Estimates, from a fitted model

As discussed, the ML-estimated modulus of elasticity of tetragonal Cr$_{0.95}$V$_{0.05}$NbO$_{4}$ (space group P4$_{2}$/mnm, #136) is 257 GPa.
For the model, ZrFe$_{8}$Si$_{5}$ gets an ML-estimated Young's modulus of 244 GPa.
OsC$_{2}$ shows an ML-estimated Youngs modulus of around 454 GPa.